In place of calculations or measurements, all entries below give a machine-learned model's estimate of what the named method would yield. Some random noise has been added.

Note on the Cr_Ge substitutional defect paired with the V_Si defect at nearest-neighbour distance in SiGe (F-43m) (remark: all defects neutral): pairwise binding energy with ML-estimated HSE06 is 1.79 eV.
If you need the neutral-pair binding energy for a single O interstitial directly beside Cr substituting for Ge in GeO2 (P42/mnm), ML-estimated HSE06 gives 0.95 eV.
ML-estimated r2SCAN+rVV10 relaxed separation work for Tl(0001)/PtSi(011) (MnP structure) with 1.0e15 atoms/cm² of H between film and substrate (remark: this method has passed no lab check, and failed one on pairs that react): about 0.74 J/m2.
The entry for the 1NN complex of Br at a site normally held by Ge with a single Be atom replacing Ge in SiGe, ordered as zinc blende (the real alloy is random) (remark: all defects neutral) records the ML-estimated HSE06 defect-defect binding energy as 1.71 eV.
System: one Pd atom in an interstitial position attached to the vacancy-centred SeV cluster in Ge; functional: ML-estimated HSE06; trap binding energy (last interstitial only, all species neutral, positive if trapped): 2.7 eV.
The table lists the ML-estimated r2SCAN work of adhesion (energy per area to part the interface into relaxed surfaces, leaving the impurity where the energy is lower) for Cr(110)/CrB-type NbB(111) with 0.60 ML of Cr between film and substrate (remark: not checked against measurements) as 4.4 J/m².
The complex binding energy (sum of the two neutral formation energies minus that of the neutral pair) that ML-estimated HSE06 assigns to F at a site normally held by O in the first coordination shell of Pd substituting for Be in wurtzite BeO is about 2.4 eV.
